Estimated by a model fitted to DFT

tantalum disulfide (0001) on zinc oxide (0001)B by surrogate r²SCAN+rVV10 (remark: this method failed a lab check: work of separation) -> interface separation energy 0.77 J m-2
fcc cobalt(100) on PrMg₂(100) by surrogate r²SCAN+rVV10 -> interface separation energy 3.09 J m-2
P63/mmc Ta4AlC3(0001) on P6/mmm ZrB2(10-11) by surrogate r²SCAN+rVV10 -> interface separation energy 4.31 J m-2
strontium zinc oxide (001) on zirconium silicate (100) by surrogate r²SCAN+rVV10 -> interface separation energy 2.31 J m-2
nickel(100) on cubic cadmium selenide (100) by surrogate r²SCAN+rVV10 (remark: this method failed a lab check: work of separation) -> interface separation energy 2.19 J m-2
vanadium dihydride (111) on Al₅C₃N(0001) by surrogate r²SCAN+rVV10 (remark: this method failed a lab check: work of separation) -> interface separation energy 0.82 J m-2
Os(0001) on SrMoO4(112) (scheelite structure) by surrogate r²SCAN+rVV10 (remark: this method failed a lab check: a work of adhesion's change between two substrates) -> work of interfacial separation per unit area 0.9 J m-2
zinc gallium telluride (100) on BaCu₂O₂(001) by surrogate r²SCAN+rVV10 -> interface separation energy 0.62 J m-2
dysprosium dihydride (111) on Ta₂Ni(110) by surrogate r²SCAN+rVV10 -> interface separation energy 2.96 J m-2
bcc tungsten(100) on barium germanate (001) by surrogate r²SCAN+rVV10 (remark: this method failed a lab check: work of separation) -> interface separation energy 1.24 J m-2
calcium(111) on NdCd(100) by surrogate r²SCAN+rVV10 -> interface separation energy 1.54 J m-2
Fm-3m Co2MnAl(100) on I-42m Cu2WS4(001) by surrogate r²SCAN+rVV10 (remark: this method failed a lab check: work of separation) -> interface separation energy 1.47 J m-2